Machine-learning estimates, not calculations

crystal & system & method & binding energy (positive if they attract) (between neutral defects) [eV] \\
\hline
monoclinic zirconium oxide & complex formed by substitutional Ge on the Zr site and K in an interstitial position & surrogate HSE06 & 1.88 \\